Surrogate-model predictions for known or invented materials (not calculations).

formula; symmetry; theory; average elastic wave velocity vm [km/s]
La2Ga15IrRu6; Cmmm; ML-r2SCAN; 3.15